Machine-learning estimates, not calculations

surrogate r2SCAN meta-GGA gives vacancy-mediated arsenic diffusion on the oxygen sublattice in tetragonal ZrO2 [P42/nmc, tetragonal] (charge state +1) a migration barrier of 2.21 eV.

estimated r2SCAN meta-GGA gives migration of the bromine interstitial in GaSb (charge state +1) a migration barrier of 1.05 eV.

ML-HSE06 hybrid DFT predicts that the (La(Si) + Sb(Si)) complex in zinc-blende SiGe (ordered alloy) (remark: shallow levels aren't counted) has a (+/0) charge transition level above the VBM of 0.24 eV.

ML-HSE06 hybrid DFT predicts that the (Sn(Ga) + Cl(i)) complex in GaN (remark: shallow levels aren't counted) has a (+/0) charge transition level above the VBM of 1.95 eV.

ML-estimated HSE06 hybrid DFT gives Ag on Si's site next to interstitial K in α-quartz SiO2 [P3221] a complex binding energy (Ag(Si)^{3-} + K(i)^{+} ⇌ (Ag(Si)–K(i))^{2-}, energy released on pairing) of 3.17 eV.

ML-estimated HSE06 hybrid DFT predicts that the (Ca(Ga) + Co(i)) complex in GaAs has a complex binding energy (EF at the VBM, energy released on pairing) of 0.47 eV.

estimated r2SCAN meta-GGA predicts that migration of the lanthanum interstitial in bixbyite Sc2O3 [Ia-3, cubic] (charge state +3) has a migration barrier of 2.28 eV.

ML-HSE06 hybrid DFT predicts that the (Cl(N) + Co(i)) complex in AlN has a complex binding energy (neutral pair from neutral constituents, energy released on pairing) of 1 eV.

ML-predicted HSE06 hybrid DFT gives the (O(Al) + Li(i)) complex in α-Al2O3 [R-3c, rhombohedral] a complex binding energy (O(Al)^{4-} + Li(i)^{-} ⇌ (O(Al)–Li(i))^{5-}, energy released on pairing) of 3.4 eV.

estimated HSE06 hybrid DFT predicts that the (N(As) + C(i)) complex in cubic BAs [F-43m, cubic] (remark: shallow levels aren't counted) has a (0/−) charge transition level above the VBM of 1.38 eV.

surrogate HSE06 hybrid DFT gives the (Se(S) + Si(W)) complex in 2H-WS2 a complex binding energy (neutral pair from neutral constituents, energy released on pairing) of -0.06 eV.

estimated HSE06 hybrid DFT gives interstitial Cl next to interstitial H in 4H-SiC [P63mc] a complex binding energy (Cl(i)^{+} + H(i)^{-} ⇌ (Cl(i)–H(i))^{0}, energy released on pairing) of 1.48 eV.

surrogate HSE06 hybrid DFT predicts that the (As(O) + Ti(Hf)) complex in m-HfO2 (remark: shallow levels aren't counted) has a (−/2−) charge transition level above the VBM of 4.3 eV.

ML-HSE06 hybrid DFT predicts that migration of the palladium interstitial in garnet Y3Al5O12 [Ia-3d, cubic] (charge state +1) has a migration barrier of 0.55 eV.

ML-estimated HSE06 hybrid DFT predicts that the (Br(O) + Mo(La)) complex in hexagonal La2O3 [P-3m1, trigonal] has a complex binding energy (Br(O)^{-} + Mo(La)^{2-} ⇌ (Br(O)–Mo(La))^{3-}, energy released on pairing) of 1.41 eV.

estimated HSE06 hybrid DFT predicts that the (Ag(Ge) + Sn(Ge)) complex in Ge has a complex binding energy (Ag(Ge)^{0} + Sn(Ge)^{0} ⇌ (Ag(Ge)–Sn(Ge))^{0}, energy released on pairing) of 0.17 eV.